According to ML-r2SCAN+rVV10, a neutral vacancy on the Se sublattice (VSe) in Tb₃LiSe₄ (Pm3̄m, no. 221) (at the Se-rich extreme) has a formation energy E_f of 4.7 eV. According to ML-r2SCAN+rVV10, SbAs (C2/m, no. 12) has a shear modulus μ of 18 GPa. According to ML-DFT-HSE06, Pb2As2Te5 (P-3m1) has a predicted electronic band gap of 0.7 eV. According to ML-r2SCAN+D4, a (101̄4) slab of Bi₂₀Se₃ (R3̄m, no. 166) has an E_surf of 0.4 J/m2. According to an ML model of a dielectric-dependent hybrid with spin–orbit coupling, a LaLuO₃/BaSn₀.₅Ge₀.₅O₃ heterostructure grown on Ba₀.₅Sr₀.₅ZrO₃(001) (remark: this method failed a lab check) has a hole barrier from LaLuO₃ into BaSn₀.₅Ge₀.₅O₃ of 0.4 eV. At the ML-r2SCAN+rVV10 level, Ba4SiTe3 (Pm-3m) shows a shear modulus μ of 18 GPa. At the ML-HSE06 with spin–orbit coupling level, a GaAsP (P fraction 0.0625)/SiGe (Ge fraction 0.5) heterostructure grown on Si₀.₂₅Ge₀.₇₅(001) (remark: this method failed a lab check) shows an electron barrier from GaAs₀.₉₃₇₅P₀.₀₆₂₅ into Si₀.₅Ge₀.₅ of -0.3 eV. At the ML-DFT-r2SCAN level, Mo₂InRbO₈ (Pnma, no. 62) shows a formation energy per atom of -2.1 eV per atom. According to ML-DFT-r2SCAN, Y6Ag3BO12 (I-42d) (remark: without LO-TO splitting) has a maximum zone-center phonon frequency (no LO-TO splitting) of 888 cm-1. According to ML-DFT-r2SCAN, amorphous Co₆₁B₁₉P₂₀ (at.%) (remark: a learned potential made the glass; the modulus is about 15% above a fully relaxed glass's) has a modulus of elasticity of 185 GPa. At the ML-r2SCAN+D3 level, amorphous Si₁₄As₈Te₇₈ (at.%) (remark: a learned potential made the glass) shows a formation energy per atom of 0.1 eV per atom. According to ML-DFT-r2SCAN, HfY₂YbSe₆ (R3, no. 146) (remark: without LO-TO splitting) has a maximum zone-center phonon frequency (no LO-TO splitting) of 223 cm-1. According to ML-DFT-r2SCAN, CoIn₈As₇F₄₈ (P1̄, no. 2) has a formation energy per atom of -2.4 eV per atom. According to ML-DFT-r2SCAN, the (010) surface of Mo2As3P10 (P21/c) has an ionisation energy of 5.0 eV. According to ML-HSE06 with spin–orbit coupling, an InGaSb (In fraction 0.125)/InAsSb (Sb fraction 0.25) heterostructure grown on InP(001) (remark: this method failed a lab check) has an electron barrier from In₀.₁₂₅Ga₀.₈₇₅Sb into InAs₀.₇₅Sb₀.₂₅ of -0.9 eV. According to ML-DFT-r2SCAN, IrCaSr₂O₆ (Fm3̄m, no. 225) (at a temperature of 300 K) has an isotope-pure lattice thermal conductivity (LTC) of 2.2 W m⁻¹ K⁻¹. At the ML-DFT-r2SCAN level, PtNbHfC (P6̄m2, no. 187) shows a K_0 of 219 GPa. According to ML-r2SCAN+rVV10 with HSE06 band edges, R3m NiS(11-20) on Pnma Cd2GeAs4(001) (remark: this method failed a lab check) has an n-type SBH of 0.7 eV. According to ML-DFT-HSE06, a (111) slab of Fe₃AlTa₄Sr₈O₂₄ (Fm3̄m, no. 225) (from the bulk band edges) has an ionisation energy of 5.3 eV. According to ML-r2SCAN+rVV10, amorphous Ge₂₄Sb₂₆Te₄₁S₉ (at.%) (remark: a learned potential made the glass) has a density (d) of 5.5 g/cm³. According to ML-DFT-r2SCAN, an isolated Ca solute atom in Co (Fm3̄m, no. 225) has an E_sol relative to the pure solute element of 2.8 eV. At the ML-DFT-r2SCAN level, amorphous Ge62Y29Nb9 oxide (remark: a learned potential made the glass) shows a DC dielectric constant of 12. At the ML-r2SCAN+rVV10 level, CoNaO₂ (R3̄m, no. 166) shows a shear modulus μ of 108 GPa. At the ML-HSEsol level, TaZrSrTlO₆ (F4̄3m, no. 216) shows a predicted electronic band gap of 2.9 eV.